# Output of a DFT surrogate for real and hypothetical materials (not simulated directly)

compound	symmetry	theory	result
monoclinic BeZnSe2	Cm	ML-HSE06 hybrid DFT	high-frequency dielectric constant ε_∞ 5.8
triclinic CuIrBr6	P-1	ML-HSE06 hybrid DFT	high-frequency dielectric constant ε_∞ 6.0
monoclinic K6La8U3ZnS22	Cm	ML-r2SCAN meta-GGA	optical dielectric constant calculated with r2SCAN 4.9
cubic Ba8Zr3TiGe4O24	Pm-3m	ML-PBE0	high-frequency dielectric constant ε_∞ 4.4
tetragonal MgGaAlTe4	I-4	ML-r2SCAN and r2SCAN+rVV10	high-frequency dielectric constant ε_∞ 7.1
trigonal BeB2O3F2	P31m	ML-HSE06 hybrid DFT	high-frequency dielectric constant ε_∞ 2.3
rhombohedral KAsF6	R-3	ML-r2SCAN meta-GGA	optical dielectric constant calculated with r2SCAN 1.9
YZrAl2Co8Cu3S20	P21	ML-HSE06 hybrid DFT	high-frequency dielectric constant ε_∞ 10
trigonal Mg4ZnTe5	P3m1	ML-r2SCAN meta-GGA	optical dielectric constant calculated with r2SCAN 5.4
cubic BaZn7Se8	F-43m	ML-r2SCANh	high-frequency dielectric constant ε_∞ 6.0
orthorhombic Li3Gd8PbO15	Cmc21	ML-r2SCAN meta-GGA	optical dielectric constant calculated with r2SCAN 4.5
rhombohedral NaSr7Fe2Ti3Nb3O24	R3m	ML-PBEsol+U	high-frequency dielectric constant ε_∞ 6.2
monoclinic Na2Li2Mn3NbO10	P2/c	ML-HSE06 hybrid DFT	high-frequency dielectric constant ε_∞ 4.3
ScInF6	P31m	ML-r2SCAN meta-GGA	optical dielectric constant calculated with r2SCAN 2.2
Sm2O2Se	P-3m1	ML-HSE06 hybrid DFT	high-frequency dielectric constant ε_∞ 5.0
monoclinic MnTi2O5	C2/c	ML-r2SCAN+U and HSE06	high-frequency dielectric constant ε_∞ 5.5
triclinic Re2SeS3	P-1	ML-r2SCAN meta-GGA	high-frequency dielectric constant ε_∞ 11
triclinic WV2O6	P1	ML-HSE06, on the structure from r2SCAN+U	high-frequency dielectric constant ε_∞ 5.7
orthorhombic Zn3AlAsSe3	C2221	ML-HSE06 hybrid DFT	high-frequency dielectric constant ε_∞ 6.6
tetragonal LiNO3	P4mm	ML-r2SCAN meta-GGA	optical dielectric constant calculated with r2SCAN 2.3
monoclinic LiTa2O5	P21/c	ML-HSE06, on the structure from r2SCANh	high-frequency dielectric constant (HSE06) 5.9
monoclinic Rb3PrMgS4	Pm	ML-r2SCAN and r2SCAN+rVV10	high-frequency dielectric constant ε_∞ 3.9
Li3AsSe3	C2/c	ML-r2SCAN meta-GGA	optical dielectric constant calculated with r2SCAN 5.4
triclinic Si2Se3	P-1	ML-r2SCAN meta-GGA	optical dielectric constant calculated with r2SCAN 5.1